Crystal & Symmetry & System & Theory & Remark & Result \\
\hline
S1 Se2 Si1 Sn1 & Ia3̄ & - & ML-r2SCAN & - & estimated E_gap 1.7 eV \\
melt-quenched amorphous Zr–Te–Ta–O (14.1 at.% Zr, 10.6 at.% Te, 7.4 at.% Ta and 67.9 at.% O) & - & - & ML-r²SCAN+rVV10 & a learned potential made the glass & material density 5.9 g/cm³ \\
Ba2 Cu1 Pd1 & Pmmn & (101) slab & ML-r²SCAN+rVV10 & - & E_vac − EF 2.3 eV \\
Cr4 K3 Rb1 Te8 & R3̄m & point defect Crᵢ & ML-r²SCAN+rVV10 with HSE06 band edges & further charges may be stable & (+/0) level relative to the valence band maximum 0.6 eV \\
Si(111) covered by Mg₂La & - & - & ML-r²SCAN with HSE06 band edges & this method failed a lab check & electron Schottky barrier 0.3 eV \\
Ti3N4 & Fd-3m & - & ML-r2SCAN & - & static relative permittivity 204 \\
Mg3 S1 Se1 Te1 & R3 & - & ML-HSE06 & - & high-frequency dielectric constant ε∞ 4.4 \\
As1 Gd1 Pd1 & P6₃/mmc & - & ML-r2SCAN & without LO-TO splitting & highest phonon wavenumber at q = 0 (without LO–TO splitting) 211 1/cm \\
Mn4Zn3Rh2Au2N4 & Ima2 & - & ML-r2SCAN & - & shear modulus 60 GPa \\
As2 Ca1 Rh2 & I4/mmm & - & ML-r2SCAN & without LO-TO splitting & highest phonon wavenumber at q = 0 (without LO–TO splitting) 264 1/cm \\
Ba1 Ni2 S7 & P2₁/m & - & ML-r2SCAN & without LO-TO splitting & highest phonon wavenumber at q = 0 (without LO–TO splitting) 520 1/cm \\
melt-quenched amorphous Si–Zr–Sr–Ti–O (22 at.% Si, 5.9 at.% Zr, 4.5 at.% Sr, 2.4 at.% Ti and 65.2 at.% O) & - & - & ML-r2SCAN & a learned potential made the glass & εs 8 \\
As1 Cu4 Sb3 Sr2 & P4̄m2 & - & ML-r2SCAN & - & Drude plasma frequency 4.4 eV \\
O20 Pr6 Re1 Sm2 Te3 & P3 & point defect v_O & ML-DD-RSH-CAM & further charges may be stable; 4f levels left out & (+/0) level relative to the valence band maximum 1.9 eV \\
Ca1 Ge2 Rh6 & P4/mmm & - & ML-r²SCAN+rVV10 & - & formation energy -0.4 eV per atom \\
Ba5 Ni3 O11 Pt1 & I4̄3m & - & ML-r²SCAN+U & - & incompressibility 96 GPa \\